# Estimates from a network trained on simulations for real and hypothetical materials (not first-principles results)

Crystal & Space group & Functional & N(EF) [per eV per atom] \\
\hline
HfRh₄Ga₃ intermetallic & P4/mmm & ML-DFT (r2SCAN) & 0.354 \\
YMn₂Tc₆ intermetallic & Ibam & ML-DFT (r2SCAN) & 0.96 \\
VCrPd6 & P4/mmm & ML-DFT (r2SCAN) & 0.96 \\
calcium manganese palladium germanide (Ca₂MnPd₃Ge₄) & P-4m2 & ML-DFT (r2SCAN) & 0.425 \\